Surrogate-model predictions for materials that may not exist:

In(101) on a La2SiO5(−101) substrate
functional: ML-r2SCAN+rVV10
remark: this method failed a lab check
work of separation: 0.61 J/m²

NaO2 (sodium superoxide) (space group #58), at 300 K
functional: ML-r2SCAN meta-GGA
isotopically pure lattice thermal conductivity: 2.76 W/(m K)

K0.5Ag0.5Nb0.5Sb0.5O3–SrHfO3 heterointerface, pseudomorphic on KNbO3(001)
functional: an ML model of a dielectric-dependent hybrid+SOC
remark: this method failed a lab check
hole barrier from the first layer into the second: 0.36 eV

Ca2La3Zn6Sn12Ir8 (space group P1)
functional: ML-r2SCAN meta-GGA
shear modulus: 39.3 GPa

Al2 Hg3 Sb6 Sr1 (space group #18)
functional: ML-r2SCAN meta-GGA
mean linear thermal expansion at 300 K: 12.3 ppm/K

a-Si0.7Ta0.25Ti0.05O2.13
functional: an ML model of a learned potential
density: 3.43 g/cm³

a-Ta0.62Sn0.21Si0.1Hf0.07O2.31
functional: ML-r2SCAN+rVV10
remark: a learned potential made the glass
Young's modulus: 96 GPa

HfC (hafnium monocarbide) (space group #225), (100) slab
functional: ML-RPBE
adsorption energy of H by RPBE: -0.40 eV

crystalline Zr3WN4 on amorphous HfO2 with 4.5 O/nm² between them
functional: ML-r2SCAN meta-GGA
remark: a learned potential made the glass
unrelaxed work of separation: 5.02 J/m²

Y(0001) on a C-terminated WC(0001) substrate
functional: ML-r2SCAN+rVV10
remark: this method failed a lab check
work of separation: 5.66 J/m²

a-Hf0.43In0.25Zr0.16Ga0.16O1.79
functional: ML-r2SCAN+rVV10
remark: a learned potential made the glass
density: 7.56 g/cm³

Ge7 Ni16 Sc6 (space group #225)
functional: ML-r2SCAN, quasi-harmonic to first order
mean linear thermal expansion at 300 K by r2SCAN: 11.3 10⁻⁶/K